Rough figures, taken from calculations and perturbed at random.

With the approximate r2SCAN (VASP, relaxed) functional, the bulk-to-site segregation energy for Ga for Si in the film (site 1, with 2 Zr and 3 Si as neighbours) at a contact of amorphous Zr0.50Si0.50 on Si, sample 1 works out to -1.2 eV.
The predicted bulk-to-site segregation energy for the boron dopant occupying germanium site 3, surrounded by 5 Ti, 1 Ge and 1 Si, in the film of an a-Ti₀.₅₀(Si,Ge)0.50-on-Si₀.₅Ge₀.₅ contact (sample 13), using approximate HSE06 (VASP, unrelaxed, k points: 2), is about -0.50 eV.
Method: approximate r2SCAN (Ansatz, on VASP's structure, k points: 4); property: bulk-to-site segregation energy; structure: Se for Ge in plane 5 (site 3, with 1 Ge and 3 Si as neighbours) at a contact of amorphous Ti0.33(Si,Ge)0.67 on Si0.5Ge0.5, sample 4; value: about -0.44 eV.
According to approximate HSE06 (Ansatz, unrelaxed, k points: 2), the bulk-to-site segregation energy for P for Si in the film (site 1, with 1 Co and 4 Si as neighbours) at a contact of amorphous Co0.50Si0.50 on Si, sample 2 equals -0.76 eV.
Note on substitutional B on Si site 1 (2 Pt and 2 Si neighbors) in layer 1 of the a-Pt₀.₅₀Si₀.₅₀/Si interface (sample 2): bulk-to-site segregation energy with approximate r2SCAN (VASP, relaxed, spin orbit: False) is about 0.1 eV.
The approximate HSE06 with spin–orbit coupling result for the bulk-to-site segregation energy of Sn for Si in plane 4 (site 1, with 2 Ge and 2 Si as neighbours) at a contact of amorphous Ti0.50(Si,Ge)0.50 on Si0.5Ge0.5, sample 13 is 0.35 eV.
As for wide sample 3 of the Si/amorphous Ti₀.₅₀Si₀.₅₀ junction with Si replaced by S at site 1 of the film (coordination shell of 2 Ti and 3 Si), the bulk-to-site segregation energy with approximate r2SCAN (VASP, unrelaxed) comes out at about -1.62 eV.
